# Approximate values from a learned model (not first-principles results)

ML-r2SCAN meta-GGA gives SrSiTeO6 [#149] a high-frequency dielectric constant of 3.12.

ML-r2SCAN meta-GGA predicts that Fe2ZnS4 [#121] has a high-frequency dielectric constant of 8.1.

ML-HSE06 hybrid DFT gives Pb3CaTe4 [#221] a high-frequency dielectric constant of 17.6.

ML-r2SCAN meta-GGA gives Zn2PbO3 [#36] a clamped-ion permittivity ε∞ computed with the r2SCAN functional of 4.84.

ML-HSE06 hybrid DFT predicts that Cd2Ge3O8 [#146] has a high-frequency dielectric constant of 3.76.

ML-HSE06 hybrid DFT gives BiTeBr [#182] a high-frequency dielectric constant of 8.9.

ML-r2SCAN meta-GGA gives NiBe3K2Se2S3 [#14] a clamped-ion permittivity ε∞ computed with the r2SCAN functional of 4.75.

ML-HSE06 hybrid DFT predicts that Ba2ZnAs2S6 [P21] has a high-frequency dielectric constant of 5.12.

ML-r2SCAN meta-GGA gives NbScO4 [#88] a high-frequency dielectric constant of 5.18.

ML-HSE06 hybrid DFT gives CuSc2Ba3P3S12 [#14] a high-frequency dielectric constant of 5.09.

ML-r²SCAN+U and HSE06 gives Sr6MnInAl6S18 [#2] a high-frequency dielectric constant of 4.86.

ML-r2SCAN meta-GGA gives Sc3GaO6 [R-3] a high-frequency dielectric constant of 4.14.

ML-HSE06 hybrid DFT predicts that Al3GaSc2Pr2O12 [#2] has a high-frequency dielectric constant of 3.79.

ML-HSE06 hybrid DFT predicts that Pr3In3P3RuO19 [#8] has a high-frequency dielectric constant of 3.58.

ML-HSE06 hybrid DFT predicts that Sn2Sc2(B2O5)(BO3)2 [C222] has a high-frequency dielectric constant of 3.75.

ML-HSE06 hybrid DFT gives Li4Zn(NH2)6 [C2221] a high-frequency dielectric constant of 2.58.

ML-r2SCAN meta-GGA predicts that InZn2AgO4 [#121] has a high-frequency dielectric constant of 5.84.

ML-r2SCAN meta-GGA gives FrTiAlS2O10 [P21/m] a high-frequency dielectric constant of 2.92.

ML-HSE06 hybrid DFT gives Sn2BrF3 [#20] a high-frequency dielectric constant of 3.85.

ML-HSE06 hybrid DFT predicts that EuInFe2Mo2O12 [Pmma] has a high-frequency dielectric constant of 4.57.

ML-HSE06 hybrid DFT gives LiBe2BO4 [I-4] a high-frequency dielectric constant of 2.83.

ML-HSE06 hybrid DFT predicts that HgV2Se4O14 [#2] has a high-frequency dielectric constant of 3.96.

ML-HSE06 hybrid DFT predicts that HoCoO3 [Pnma] has a high-frequency dielectric constant of 5.58.

ML-r2SCAN meta-GGA gives Cd8Al8BiSb7Te8 [R3m] a clamped-ion permittivity ε∞ computed with the r2SCAN functional of 9.5.